Learned estimates of DFT results for known or invented materials (not calculations)

Q: What does ML-HSE06 give for substitutional potassium on the barium site in Ba(BF4)2 (C2/m, monoclinic) (remark: further charges may be stable)?
A: The (0/-) level relative to the valence band maximum is 1.3 eV.

Q: What does ML-HSE06 give for a silver-on-mercury antisite in AgHg2InSe4 (Pc, monoclinic) (remark: further charges may be stable)?
A: The (0/-) level relative to the valence band maximum is 0.1 eV.

Q: What does ML-DD-RSH-CAM give for Co on Al's site in Sr8Al2N4O5 (C2/c) (remark: further charges may be stable)?
A: The (0/-) level relative to the valence band maximum is 2.0 eV.

Task: estimate the ML-HSE06 result for an oxygen vacancy in BaLa2O6 (P-31m, trigonal) (remark: further charges may be stable).
Answer: (0/-) level relative to the valence band maximum 2.3 eV

Task: estimate the ML-HSE06 result for substitutional niobium on the hafnium site in ZnHfO3 (R3c, rhombohedral) (remark: further charges may be stable).
Answer: (0/-) level relative to the valence band maximum 4.5 eV

Q: What does ML-HSE06 give for substitutional magnesium on the gallium site in ordered In0.5Ga0.5As (P-4m2, tetragonal) (remark: further charges may be stable)?
A: The (0/-) level relative to the valence band maximum is 0.0 eV.

Task: estimate the ML-HSE06 result for a barium vacancy in BaY2O4 (Pmmn, orthorhombic) (remark: further charges may be stable).
Answer: (0/-) level relative to the valence band maximum 0.8 eV

Task: estimate the ML-HSE06 result for C on As's site in K3Ag3As2 (R-3m) (remark: further charges may be stable).
Answer: (0/-) level relative to the valence band maximum 1.0 eV

Task: estimate the ML-HSE06 result for substitutional vanadium on the yttrium site in BaY2Si2O7F2 (P-1, triclinic) (remark: further charges may be stable).
Answer: (0/-) level relative to the valence band maximum 3.9 eV

Q: What does ML-r2SCAN+rVV10 with HSE06 band edges give for substitutional nitrogen on the tellurium site in Mg3Se2Te (Cc, monoclinic) (remark: further charges may be stable)?
A: The (0/-) level relative to the valence band maximum is 0.6 eV.

Q: What does ML-r2SCAN+rVV10 with HSE06 band edges give for an arsenic interstitial in Cs3AlAs2 (C2/c, monoclinic) (remark: further charges may be stable)?
A: The (0/-) level relative to the valence band maximum is 0.7 eV.

Task: estimate the ML-r2SCAN with HSE06 band edges result for substitutional magnesium on the gallium site in ordered Ga0.5Al0.5As (P-4m2, tetragonal) (remark: further charges may be stable).
Answer: (0/-) level relative to the valence band maximum 0.0 eV

Task: estimate the ML-HSE06 result for substitutional tantalum on the tungsten site in Li4WO5 (P-1, triclinic) (remark: further charges may be stable).
Answer: (0/-) level relative to the valence band maximum 1.1 eV

Task: estimate the ML-r2SCAN+rVV10 with HSE06 band edges result for Se vacancy in KCu2NbSe4 (Ama2) (remark: further charges may be stable).
Answer: (0/-) level relative to the valence band maximum 2.1 eV

Task: estimate the ML-r2SCAN with HSE06 band edges result for substitutional magnesium on the aluminum site in Al2Ge2O7 (C2/c, monoclinic) (remark: further charges may be stable).
Answer: (0/-) level relative to the valence band maximum 1.8 eV

Task: estimate the ML-HSE06 result for substitutional carbon on the oxygen site in BaPdTeO6 (P312, trigonal) (remark: further charges may be stable).
Answer: (0/-) level relative to the valence band maximum 2.7 eV